These calculated values have been blurred a little, so none is exact

Formula, Symmetry, Case, Theory, Remark, Location of ε(0/-1) above the valence band edge [eV]
monoclinic HfO2, P21/c, complex of a single W atom replacing Hf and substitutional C on the O site at nearest-neighbour separation, approximate HSE06, C_O–W_Hf can rearrange into a lower defect, 4.37